According to ML-r2SCAN, Dy9Fe19Ge16Ru (space group No. 146) (remark: probably metallic, and in good metals electrons carry most of the heat) has a minimum phonon thermal conductivity of 0.8 W/(m·K).